At the ML-r2SCAN meta-GGA level, AsGaO3 (P21/c, monoclinic) (temperature: 300 K) shows a median group velocity of heat-carrying phonons of 2.4 km/s.
At the ML-r2SCAN shifted to the HSE06 gap level, N4UZn3 (P2/c, monoclinic) shows a refractive index at 589 nm of 2.9.
At the ML-r2SCAN with HSE06's shift level, Si26.5Mg3.2B2.8Al2.8O64.7 glass (remark: a learned potential made the glass; this method failed a lab check) shows a refractive index at 633 nm of 1.49.
According to ML-r2SCAN meta-GGA, As4Na8Zr (Fd-3m, cubic) has a total infrared intensity of 2042 km/mol.